The numbers that follow are not calculations or measurements: all are machine-learned estimates of what the specified method would give. Some random noise has been added.

If you need the film-substrate work of separation (including relaxation, with the impurity remaining on the surface where it is more stable) for an overlayer of Pt3Sn(111) on Pd-terminated PdCoO2(0001) with C at a coverage of 0.50 ML at the buried interface (remark: this method has passed no lab check, and failed one on pairs that react), ML-estimated r2SCAN+rVV10 gives about 3.5 J/m^2.
Here the work of adhesion (energy per area to part the interface into relaxed surfaces, leaving the impurity where the energy is lower) for a film of Cr(110) on Ta-terminated tungsten carbide-structured TaN(0001) with O at an areal density of 2.7 nm^-2 at the interface (remark: this method has passed no lab check, and failed one on pairs that react) is given by ML-estimated r2SCAN+rVV10 as about 4.2 J/m^2.
The relaxed separation work that ML-estimated r2SCAN+rVV10 assigns to In(101) deposited over 6.6 atoms of Zr per square nanometre on TiO2-terminated SrTiO3(001) (remark: this method failed a lab check: a work of adhesion's change between two substrates) is 2.8 J/m^2.
Result for the CuPd(110)/bixbyite-structured In2O3(110) interface after the addition of 5.5e14 Cr atoms per square centimetre (remark: not checked against measurements), ML-estimated r²SCAN level, relaxed adhesion energy (work per area to split the interface, minimized over which surface keeps the impurity): 2.3 J/m^2.
Using ML-estimated HSE06, we find that the binding energy (positive if they attract) (between neutral defects) for the Ta-In pair (Ta_i–In_Zn) in ZnSe is 0.7 eV.
